Surrogate-model predictions for real and hypothetical materials (not simulated directly):

With ML-HSE06+SOC, we obtain for the GaAs/In0.5625Ga0.4375As interface on a (001) InP substrate (remark: this method failed a lab check) an electron barrier from the first layer into the second of -0.2 eV. Calculations on CsCoH3 (P6_3/mmc) with ML-r²SCAN yield an estimated band gap of 0.0 eV. With an ML model of the study of a defect (r2SCAN, against HSE06's band edges), we obtain for the point defect Ag_i in Li2Mg3SnP4 (P-42m) (remark: further charges may be stable) a defect's formation energy in mid-gap, under the growth that favours it of 0.9 eV. With ML-r2SCAN+D4, we obtain for BaLa2TaCuS7 (Pc) an estimated band gap of 1.3 eV. Calculations on LaHf2Ta3O13 (Pnna) with ML-r²SCAN yield an electronic permittivity of 4.8. Calculations on one hafnium and one dysprosium atom with their lattice sites swapped in Dy2HfS5 (Pnma) (charge: 0) with ML-r2SCAN+rVV10 yield an energy to exchange two nearby atoms of 1.4 eV. Calculations on an I4/mcm Mo5Si3(100)/R-3c AlF3(11-20) junction with ML-r2SCAN+rVV10 (remark: this method failed a lab check) yield a work of separation of 0.8 J/m². Calculations on a P-3m1 Co2AlSi2(01-11) contact on Fm-3m MgO(100) with ML-r2SCAN+rVV10 with HSE06 band edges (remark: this method failed a lab check) yield an electron barrier of 2.9 eV.